Predictions of a model fitted to DFT for possibly hypothetical materials:

| formula | symmetry | method | E(VB) − E(VB−1) in the spin channel of the valence-band maximum [eV] |
|---|---|---|---|
| rhombohedral LaCoInO5 | No. 148 | ML-r²SCAN+U | 0.024 |
| GaFe2Sn3Os3O18 | P2/c | ML-r²SCAN+U | 0.018 |